Machine-learning estimates, not calculations

{"formula": "cubic silicon carbide (SiC)", "sg": "No. 216", "case": "As diffusing interstitially, 3C, singly negative", "xc": "ML-estimated r2SCAN", "migration barrier [eV]": 1.81}
{"formula": "monoclinic zirconium dioxide", "sg": "No. 14", "case": "Y–Zr defect pair (Y_Zr–Zr_O)", "xc": "ML-HSE06", "binding energy for neutral pair from neutral constituents (energy released on pairing) [eV]": 3.93}
{"formula": "MgO", "sg": "Fm-3m", "case": "Ti on Mg's site next to interstitial N", "xc": "ML-estimated HSE06", "binding energy for neutral pair from neutral constituents (energy released on pairing) [eV]": 3.21}
{"formula": "monoclinic gallium(III) oxide", "case": "vacancy–Co defect pair (v_O–Co_i)", "xc": "ML-HSE06", "remark": "shallow levels aren't counted", "E(4+/3+) - E_VBM [eV]": 1.75}
{"formula": "orthorhombic disilicon dinitride oxide (Si2N2O)", "sg": "No. 36", "case": "Mn diffusing interstitially, orthorhombic, triply positive", "xc": "ML-predicted r2SCAN", "migration barrier [eV]": 0.64}
{"formula": "HfZrO4", "sg": "Pc", "case": "Sc on Zr's site next to a vacancy of Hf, an ordered alloy", "xc": "ML-predicted HSE06", "binding energy for Sc_Zr^{-} + v_Hf^{2-} → (Sc_Zr-v_Hf)^{3-} (energy released on pairing) [eV]": -0.02}
{"formula": "zinc-blende InP", "sg": "F-43m", "case": "Sn on In's site next to interstitial C", "xc": "ML-predicted HSE06", "binding energy for Fermi energy at mid-gap (energy released on pairing) [eV]": 0.28}
{"formula": "aluminum nitride (AlN)", "case": "As–Ti defect pair (As_N–Ti_Al)", "xc": "ML-predicted HSE06", "binding energy for Fermi energy at the valence band edge (energy released on pairing) [eV]": -0.98}
{"formula": "alpha-quartz SiO2", "sg": "P3221", "case": "Sr on Si's site next to interstitial Na", "xc": "estimated HSE06", "binding energy for Sr_Si^{+} + Na_i^{+} → (Sr_Si-Na_i)^{2+} (energy released on pairing) [eV]": 0.26}
{"formula": "wurtzite GaN", "sg": "P63mc", "case": "F on N's site next to interstitial N", "xc": "ML-estimated HSE06", "remark": "shallow levels aren't counted", "E(2+/+) - E_VBM [eV]": 0.32}
{"formula": "baddeleyite-type hafnia", "case": "Re–vacancy defect pair (Re_Hf–v_Hf)", "xc": "ML-estimated HSE06", "binding energy for neutral pair from neutral constituents (energy released on pairing) [eV]": 4.48}
{"formula": "alpha-Al2O3", "sg": "R-3c", "case": "Mg on Al's site next to Sn on Al's site", "xc": "ML-predicted HSE06", "binding energy for Fermi energy at the conduction band edge (energy released on pairing) [eV]": -0.31}
{"formula": "cubic scandia", "case": "Cr–K defect pair (Cr_i–K_i)", "xc": "surrogate HSE06", "binding energy for neutral pair from neutral constituents (energy released on pairing) [eV]": 0.8}
{"formula": "hexagonal La2O3", "sg": "P-3m1", "case": "C on La's site next to C on La's site", "xc": "ML-estimated HSE06", "binding energy for neutral pair from neutral constituents (energy released on pairing) [eV]": 3.64}
{"formula": "cadmium telluride (CdTe)", "case": "Br diffusing interstitially, singly negative", "xc": "surrogate r2SCAN", "migration barrier [eV]": 0.85}
{"formula": "zinc(II) oxide (ZnO)", "case": "Cu–Se defect pair (Cu_Zn–Se_O)", "xc": "ML-predicted HSE06", "remark": "shallow levels aren't counted", "E(2+/+) - E_VBM [eV]": 0.17}
{"formula": "hexagonal molybdenum disulphide (MoS2)", "sg": "No. 194", "case": "Nb diffusing interstitially, bulk 2H, singly positive", "xc": "surrogate r2SCAN", "migration barrier [eV]": 1.4}
{"formula": "zinc-blende ZnS", "sg": "F-43m", "case": "Ag on Zn's site next to interstitial N", "xc": "surrogate HSE06", "binding energy for Ag_Zn^{-} + N_i^{-} → (Ag_Zn-N_i)^{2-} (energy released on pairing) [eV]": -0.37}
{"formula": "monoclinic IGZO (InGaZnO4)", "sg": "No. 10", "case": "Si–Y defect pair (Si_O–Y_In), long-range-ordered alloy", "xc": "surrogate HSE06", "remark": "shallow levels aren't counted", "E(+/0) - E_VBM [eV]": 2.05}
{"formula": "rutile titania", "sg": "No. 136", "case": "Mg–Zn defect pair (Mg_Ti–Zn_Ti)", "xc": "surrogate HSE06", "remark": "shallow levels aren't counted", "E(0/2-) - E_VBM [eV]": 0.57}
{"formula": "tetragonal hafnium orthosilicate (HfSiO4)", "sg": "No. 141", "case": "Cd diffusing interstitially, zircon-type, doubly positive", "xc": "ML-predicted r2SCAN", "migration barrier [eV]": 0.14}
{"formula": "gallium(III) arsenide (GaAs)", "case": "Se–Si defect pair (Se_As–Si_As)", "xc": "ML-estimated HSE06", "binding energy for Se_As^{+} + Si_As^{-} → (Se_As-Si_As)^{0} (energy released on pairing) [eV]": 0.28}
{"formula": "cubic yttria (Y2O3)", "sg": "No. 206", "case": "Mn diffusing interstitially, bixbyite, singly positive", "xc": "surrogate r2SCAN", "migration barrier [eV]": 0.78}
{"formula": "rutile SnO2", "sg": "P42/mnm", "case": "Hf on Sn's site next to Zn on Sn's site", "xc": "ML-predicted HSE06", "binding energy for Hf_Sn^{+} + Zn_Sn^{+} → (Hf_Sn-Zn_Sn)^{2+} (energy released on pairing) [eV]": 0.33}
{"formula": "gallium(III) phosphide (GaP)", "case": "Cl–vacancy defect pair (Cl_P–v_Ga)", "xc": "ML-HSE06", "binding energy for Cl_P^{2+} + v_Ga^{3-} → (Cl_P-v_Ga)^{-} (energy released on pairing) [eV]": 3.28}
{"formula": "hexagonal germania", "case": "Si–Y defect pair (Si_Ge–Y_Ge)", "xc": "ML-predicted HSE06", "binding energy for neutral pair from neutral constituents (energy released on pairing) [eV]": 0.41}
{"formula": "rhombohedral yttrium oxyfluoride (YOF)", "sg": "No. 166", "case": "v_Y-mediated W_Y diffusion, rhombohedral, doubly negative", "xc": "ML-predicted HSE06", "migration barrier [eV]": 3.43}
{"formula": "diamond cubic Si", "sg": "Fd-3m", "case": "Ga on Si's site next to Se on Si's site", "xc": "ML-predicted HSE06", "binding energy for Fermi energy at the valence band edge (energy released on pairing) [eV]": 1.41}
{"formula": "CaF2", "sg": "Fm-3m", "case": "N on F's site next to Na on Ca's site", "xc": "ML-HSE06", "binding energy for N_F^{2-} + Na_Ca^{-} → (N_F-Na_Ca)^{3-} (energy released on pairing) [eV]": -1.04}
{"formula": "cubic boron arsenide (BAs)", "sg": "No. 216", "case": "Mn diffusing interstitially, zinc-blende, net charge 0", "xc": "estimated r2SCAN", "migration barrier [eV]": 1.69}
{"formula": "antiferrodistortive STO", "case": "Sn–F defect pair (Sn_Ti–F_i)", "xc": "ML-HSE06", "binding energy for neutral pair from neutral constituents (energy released on pairing) [eV]": -0.07}
{"formula": "α-stannous oxide", "sg": "No. 129", "case": "Na–Ta defect pair (Na_Sn–Ta_Sn)", "xc": "ML-estimated HSE06", "binding energy for Na_Sn^{-} + Ta_Sn^{+} → (Na_Sn-Ta_Sn)^{0} (energy released on pairing) [eV]": 0.31}